Estimated by a model fitted to DFT

When a tin substitutional on aluminum adjacent to a strontium substitutional on lanthanum in rhombohedral perovskite AlLaO<sub>3</sub> is calculated with ML-estimated DFT-HSE06 (remark: shallow levels aren't counted), the transition level above valence band (0/-1) is 5.08 eV.

When an arsenic substitutional on oxygen adjacent to an interstitial hydrogen atom in beta-Ga<sub>2</sub>O<sub>3</sub> is calculated with ML-estimated DFT-HSE06 (remark: shallow levels aren't counted), the transition level above valence band (+2/0) is 2.02 eV.

When a beryllium substitutional on scandium adjacent to an interstitial sodium atom in cubic Sc<sub>2</sub>O<sub>3</sub> is calculated with estimated DFT-HSE06 (remark: shallow levels aren't counted), the transition level above valence band (+1/0) is 0.85 eV.

When a chlorine substitutional on carbon adjacent to a ruthenium substitutional on carbon in 4H-SiC is calculated with surrogate DFT-HSE06 (remark: shallow levels aren't counted), the transition level above valence band (+3/+2) is 1.5 eV.

We ran estimated DFT-HSE06 on As on Si's site next to interstitial K in alpha-quartz SiO2 in P3221 (remark: shallow levels aren't counted) and found that its transition level above valence band (+2/+1) is 2.9 eV.

When a tin substitutional on aluminum adjacent to an yttrium substitutional on aluminum in wurtzite AlN in P6<sub>3</sub>mc is calculated with ML-predicted DFT-HSE06 (remark: shallow levels aren't counted), the transition level above valence band (+1/-1) is 4.37 eV.

When a rhenium substitutional on tungsten adjacent to the selenium self-interstitial in 2H-WSe<sub>2</sub> is calculated with ML-estimated DFT-HSE06 (remark: shallow levels aren't counted), the transition level above valence band (0/-1) is 1.41 eV.

We ran ML-DFT-HSE06 on Mg on Mo's site next to N on S's site in 2H-MoS2 in P63/mmc (remark: shallow levels aren't counted) and found that its transition level above valence band (0/-1) is 0.17 eV.

When a silicon substitutional on oxygen adjacent to an interstitial iron atom in monoclinic HfO<sub>2</sub> in P2<sub>1</sub>/c is calculated with estimated DFT-HSE06 (remark: shallow levels aren't counted), the transition level above valence band (+8/+6) is 1.44 eV.

We ran ML-predicted DFT-HSE06 on a carbon substitutional on nitrogen adjacent to a hafnium substitutional on gallium in hexagonal GaN (remark: shallow levels aren't counted) and found that its transition level above valence band (+1/0) is 0.32 eV.

When a silver substitutional on aluminum adjacent to the oxygen self-interstitial in α-Al<sub>2</sub>O<sub>3</sub> in R-3c is calculated with estimated DFT-HSE06 (remark: shallow levels aren't counted), the transition level above valence band (-2/-4) is 4.84 eV.

We ran ML-predicted DFT-HSE06 on As on B's site next to interstitial Mn in cubic BAs in F-43m (remark: shallow levels aren't counted) and found that its transition level above valence band (+3/+2) is 0.03 eV.